Values estimated by a neural network for possibly hypothetical materials:

Within ML-DFT-HSE06, orthorhombic In2SiO3 [Cmc21] is found to have a high-frequency dielectric constant of 5.80.